Values estimated by a neural network for possibly hypothetical materials (not simulated directly):

ML-r2SCAN run on Ba3Nb6Si4O26 [P-62m, #189] finished: highest figure of merit for piezoelectric energy harvesting = 3.85 GPa